{"compound": "In₀.₅Ga₀.₅As/AlAs₀.₁₈₇₅Sb₀.₈₁₂₅ heterojunction, coherently strained to (001)-oriented In₀.₁₂₅Ga₀.₈₇₅As", "method": "ML-HSE06 + spin-orbit coupling", "remark": "this method failed a lab check", "conduction band discontinuity ΔE_c (positive if higher in AlAs₀.₁₈₇₅Sb₀.₈₁₂₅) [eV]": 0.5}
{"compound": "In₀.₆₂₅Al₀.₃₇₅As₀.₀₆₂₅P₀.₉₃₇₅/AlAs₀.₃₁₂₅Sb₀.₆₈₇₅ heterojunction, coherently strained to (001)-oriented InAs", "method": "ML-HSE06 + spin-orbit coupling", "remark": "this method failed a lab check", "conduction band discontinuity ΔE_c (positive if higher in AlAs₀.₃₁₂₅Sb₀.₆₈₇₅) [eV]": 0.4}
{"compound": "Al₀.₇₅Ga₀.₂₅As₀.₃₁₂₅Sb₀.₆₈₇₅/Hg₀.₀₆₂₅Cd₀.₉₃₇₅Se heterojunction, coherently strained to (110)-oriented InAs", "method": "ML-HSE06 + spin-orbit coupling", "remark": "this method failed a lab check", "conduction band discontinuity ΔE_c (positive if higher in Hg₀.₀₆₂₅Cd₀.₉₃₇₅Se) [eV]": -1.2}
{"compound": "In₀.₈₁₂₅Al₀.₁₈₇₅As/In₀.₉₃₇₅Ga₀.₀₆₂₅P heterojunction, coherently strained to (001)-oriented InP", "method": "ML-HSE06 + spin-orbit coupling", "remark": "this method failed a lab check", "conduction band discontinuity ΔE_c (positive if higher in In₀.₉₃₇₅Ga₀.₀₆₂₅P) [eV]": 0.2}
{"compound": "AlAs0.0625Sb0.9375/In0.5Al0.5As0.1875Sb0.8125 on CdSe0.875Te0.125(001)", "method": "ML-HSE06 + spin-orbit coupling", "remark": "this method failed a lab check", "conduction band discontinuity ΔE_c (positive if higher in In₀.₅Al₀.₅As₀.₁₈₇₅Sb₀.₈₁₂₅) [eV]": -0.3}
{"compound": "InAs₀.₁₂₅P₀.₈₇₅/CdS heterojunction, coherently strained to (001)-oriented InP", "method": "ML-HSE06 + spin-orbit coupling", "remark": "this method failed a lab check", "conduction band discontinuity ΔE_c (positive if higher in CdS) [eV]": -0.1}
{"compound": "In₀.₅₆₂₅Al₀.₄₃₇₅As/In₀.₈₇₅Al₀.₁₂₅As₀.₇₅Sb₀.₂₅ heterojunction, coherently strained to (001)-oriented InAs", "method": "ML-HSE06 + spin-orbit coupling", "remark": "this method failed a lab check", "conduction band discontinuity ΔE_c (positive if higher in In₀.₈₇₅Al₀.₁₂₅As₀.₇₅Sb₀.₂₅) [eV]": -0.3}
{"compound": "Al₀.₃₇₅Ga₀.₆₂₅As/In₀.₃₇₅Al₀.₆₂₅P heterojunction, coherently strained to (001)-oriented GaAs", "method": "ML-HSE06 + spin-orbit coupling", "remark": "this method failed a lab check", "conduction band discontinuity ΔE_c (positive if higher in In₀.₃₇₅Al₀.₆₂₅P) [eV]": -0.3}
{"compound": "GaAs₀.₉₃₇₅Sb₀.₀₆₂₅/GaAs₀.₈₁₂₅Sb₀.₁₈₇₅ heterojunction, coherently strained to (001)-oriented Si₀.₀₉₃₇₅Ge₀.₉₀₆₂₅", "method": "ML-HSE06 + spin-orbit coupling", "remark": "this method failed a lab check", "conduction band discontinuity ΔE_c (positive if higher in GaAs₀.₈₁₂₅Sb₀.₁₈₇₅) [eV]": 0.0}
{"compound": "Si₀.₁₅₆₂₅Ge₀.₈₄₃₇₅/Si heterojunction, coherently strained to (110)-oriented GaAs", "method": "ML-HSE06 + spin-orbit coupling", "remark": "this method failed a lab check", "conduction band discontinuity ΔE_c (positive if higher in Si) [eV]": -0.4}
{"compound": "In0.5Ga0.5P/In0.0625Al0.875Ga0.0625As on InP(001)", "method": "ML-HSE06 + spin-orbit coupling", "remark": "this method failed a lab check", "conduction band discontinuity ΔE_c (positive if higher in In₀.₀₆₂₅Al₀.₈₇₅Ga₀.₀₆₂₅As) [eV]": 0.2}
{"compound": "Hg₀.₁₂₅Zn₀.₈₇₅O/Al₀.₂₅Ga₀.₇₅N heterojunction, coherently strained to (0001)-oriented GaN", "method": "ML-HSE06 + spin-orbit coupling", "remark": "this method failed a lab check", "conduction band discontinuity ΔE_c (positive if higher in Al₀.₂₅Ga₀.₇₅N) [eV]": 1.1}
{"compound": "Si/Al₀.₁₂₅Ga₀.₈₇₅As heterojunction, coherently strained to (110)-oriented MgS", "method": "ML-HSE06 + spin-orbit coupling", "remark": "this method failed a lab check", "conduction band discontinuity ΔE_c (positive if higher in Al₀.₁₂₅Ga₀.₈₇₅As) [eV]": 0.4}
{"compound": "In0.75Ga0.25As/In0.3125Al0.6875As0.6875Sb0.3125 on In0.875Al0.125As(001)", "method": "ML-HSE06 + spin-orbit coupling", "remark": "this method failed a lab check", "conduction band discontinuity ΔE_c (positive if higher in In₀.₃₁₂₅Al₀.₆₈₇₅As₀.₆₈₇₅Sb₀.₃₁₂₅) [eV]": 1.0}
{"compound": "Hg₀.₆₂₅Zn₀.₃₁₂₅Mg₀.₀₆₂₅Te/In₀.₇₅Al₀.₂₅As₀.₃₇₅Sb₀.₆₂₅ heterojunction, coherently strained to (001)-oriented CdTe", "method": "ML-HSE06 + spin-orbit coupling", "remark": "this method failed a lab check", "conduction band discontinuity ΔE_c (positive if higher in In₀.₇₅Al₀.₂₅As₀.₃₇₅Sb₀.₆₂₅) [eV]": 0.0}
{"compound": "In₀.₈₁₂₅Al₀.₁₈₇₅As₀.₇₅P₀.₂₅/In₀.₆₂₅Al₀.₃₇₅P heterojunction, coherently strained to (001)-oriented GaAs", "method": "ML-HSE06 + spin-orbit coupling", "remark": "this method failed a lab check", "conduction band discontinuity ΔE_c (positive if higher in In₀.₆₂₅Al₀.₃₇₅P) [eV]": 0.5}
{"compound": "AlAs/Al₀.₅Ga₀.₅As₀.₃₇₅Sb₀.₆₂₅ heterojunction, coherently strained to (001)-oriented InP", "method": "ML-HSE06 + spin-orbit coupling", "remark": "this method failed a lab check", "conduction band discontinuity ΔE_c (positive if higher in Al₀.₅Ga₀.₅As₀.₃₇₅Sb₀.₆₂₅) [eV]": 0.5}
{"compound": "Al₀.₃₁₂₅Ga₀.₆₈₇₅P₀.₈₁₂₅Sb₀.₁₈₇₅/GaAs₀.₉₃₇₅Sb₀.₀₆₂₅ heterojunction, coherently strained to (110)-oriented AlAs", "method": "ML-HSE06 + spin-orbit coupling", "remark": "this method failed a lab check", "conduction band discontinuity ΔE_c (positive if higher in GaAs₀.₉₃₇₅Sb₀.₀₆₂₅) [eV]": -0.3}
{"compound": "In₀.₅₆₂₅Ga₀.₄₃₇₅P/Ge heterojunction, coherently strained to (001)-oriented Al₀.₉₃₇₅Ga₀.₀₆₂₅As", "method": "ML-HSE06 + spin-orbit coupling", "remark": "this method failed a lab check", "conduction band discontinuity ΔE_c (positive if higher in Ge) [eV]": -0.2}
{"compound": "CdSe₀.₆₈₇₅Te₀.₃₁₂₅/AlSb heterojunction, coherently strained to (001)-oriented AlAs₀.₈₁₂₅P₀.₁₈₇₅", "method": "ML-HSE06 + spin-orbit coupling", "remark": "this method failed a lab check", "conduction band discontinuity ΔE_c (positive if higher in AlSb) [eV]": 0.6}
{"compound": "AlP/Al0.5625Ga0.4375P on GaAs(001)", "method": "ML-HSE06 + spin-orbit coupling", "remark": "this method failed a lab check", "conduction band discontinuity ΔE_c (positive if higher in Al₀.₅₆₂₅Ga₀.₄₃₇₅P) [eV]": 0.2}
{"compound": "AlAs/Ge₀.₉₃₇₅Sn₀.₀₆₂₅ heterojunction, coherently strained to (001)-oriented GaAs", "method": "ML-HSE06 + spin-orbit coupling", "remark": "this method failed a lab check", "conduction band discontinuity ΔE_c (positive if higher in Ge₀.₉₃₇₅Sn₀.₀₆₂₅) [eV]": 0.0}
{"compound": "In₀.₇₅Al₀.₂₅As/GaAs heterojunction, coherently strained to (001)-oriented Ge", "method": "ML-HSE06 + spin-orbit coupling", "remark": "this method failed a lab check", "conduction band discontinuity ΔE_c (positive if higher in GaAs) [eV]": 0.2}
{"compound": "In₀.₅₆₂₅Ga₀.₄₃₇₅P/GaAs₀.₈₁₂₅Sb₀.₁₈₇₅ heterojunction, coherently strained to (001)-oriented AlAs₀.₈₇₅P₀.₁₂₅", "method": "ML-HSE06 + spin-orbit coupling", "remark": "this method failed a lab check", "conduction band discontinuity ΔE_c (positive if higher in GaAs₀.₈₁₂₅Sb₀.₁₈₇₅) [eV]": -0.1}